These calculated values have been blurred a little, so none is exact

Within approximate r2SCAN, the +2 state of Ta(i) in wurtzite GaN (unpaired electrons: 1) is found to have a hopping barrier for long-range diffusion (within the (0 0 1) plane) of 1.37 eV.
Within approximate r2SCAN, Sb atom at an interstitial site in the +5 charge state in anatase TiO2 (remark: In r2SCAN a form with the displaced host atom further from the guest, or the host further rearranged, lies up to 0.4 eV below the lowest compact form) is found to have a migration barrier (in all three dimensions) of 1.91 eV.